amorphous SiO2/HfO2 with a mixed-oxide dipole layer (75% Na, 25% Sm) was studied in ML-DFT (r2SCAN) (remark: a learned potential made the glass; this method failed a lab check; the HfO2 is largely crystalline), where its threshold voltage shift ΔVth equals -1.364 V. Within ML-DFT (r2SCAN), amorphous SiO2/HfO2 with a mixed-oxide dipole layer (75% B, 25% C) (remark: a learned potential made the glass; this method failed a lab check; the HfO2 is largely crystalline) is found to have a threshold voltage shift ΔVth of -0.285 V. amorphous SiO2/HfO2 with a mixed-oxide dipole layer (50% Ho, 50% W) was studied in ML-DFT (r2SCAN) (remark: a learned potential made the glass; this method failed a lab check; the HfO2 is largely crystalline), where its threshold voltage shift ΔVth equals -0.187 V. amorphous SiO2/HfO2 with a mixed-oxide dipole layer (75% Sn, 25% Tb) was studied in ML-DFT (r2SCAN) (remark: a learned potential made the glass; this method failed a lab check; the HfO2 is largely crystalline), where its threshold voltage shift ΔVth equals -0.108 V. amorphous SiO2/HfO2 with a mixed-oxide dipole layer (50% La, 50% Na) was studied in ML-DFT (r2SCAN) (remark: a learned potential made the glass; this method failed a lab check; the HfO2 is largely crystalline), where its threshold voltage shift ΔVth equals -1.200 V. Within ML-DFT (r2SCAN), amorphous SiO2/HfO2 with a mixed-oxide dipole layer (75% V, 25% P) (remark: a learned potential made the glass; this method failed a lab check; the HfO2 is largely crystalline) is found to have a threshold voltage shift ΔVth of -0.303 V. amorphous SiO2/HfO2 with a mixed-oxide dipole layer (75% Ba, 25% Tb) was studied in ML-DFT (r2SCAN) (remark: a learned potential made the glass; this method failed a lab check; the HfO2 is largely crystalline), where its threshold voltage shift ΔVth equals -1.164 V. amorphous SiO2/HfO2 with a mixed-oxide dipole layer (75% U, 25% Sc) was studied in ML-DFT (r2SCAN) (remark: a learned potential made the glass; this method failed a lab check; the HfO2 is largely crystalline), where its threshold voltage shift ΔVth equals -0.176 V. Within ML-DFT (r2SCAN), amorphous SiO2/HfO2 with a mixed-oxide dipole layer (75% Ag, 25% Hg) (remark: a learned potential made the glass; this method failed a lab check; the HfO2 is largely crystalline) is found to have a threshold voltage shift ΔVth of -0.882 V. Within ML-DFT (r2SCAN), amorphous SiO2/HfO2 with a mixed-oxide dipole layer (75% Li, 25% Ge) (remark: a learned potential made the glass; this method failed a lab check; the HfO2 is largely crystalline) is found to have a threshold voltage shift ΔVth of -0.713 V. Within ML-DFT (r2SCAN), amorphous SiO2/HfO2 with a mixed-oxide dipole layer (75% Ra, 25% Te) (remark: a learned potential made the glass; this method failed a lab check; the HfO2 is largely crystalline) is found to have a threshold voltage shift ΔVth of -1.173 V. amorphous SiO2/HfO2 with a mixed-oxide dipole layer (75% Al, 25% Mg) was studied in ML-DFT (r2SCAN) (remark: a learned potential made the glass; this method failed a lab check; the HfO2 is largely crystalline), where its threshold voltage shift ΔVth equals 0.013 V. the a-SiO2/silver oxide/a-HfO2 heterostructure was studied in ML-DFT (r2SCAN) (remark: a learned potential made the glass; this method failed a lab check; the HfO2 is largely crystalline), where its threshold voltage shift ΔVth equals -0.945 V. amorphous SiO2/HfO2 with a mixed-oxide dipole layer (75% Al, 25% Hg) was studied in ML-DFT (r2SCAN) (remark: a learned potential made the glass; this method failed a lab check; the HfO2 is largely crystalline), where its threshold voltage shift ΔVth equals -0.336 V. amorphous SiO2/HfO2 with an oxide layer of 75% Pm and 25% La was studied in ML-DFT (r2SCAN) (remark: a learned potential made the glass; this method failed a lab check; the HfO2 is largely crystalline), where its threshold voltage shift ΔVth equals -0.580 V. amorphous SiO2/HfO2 with a mixed-oxide dipole layer (75% Na, 25% Tb) was studied in ML-DFT (r2SCAN) (remark: a learned potential made the glass; this method failed a lab check; the HfO2 is largely crystalline), where its threshold voltage shift ΔVth equals -1.353 V.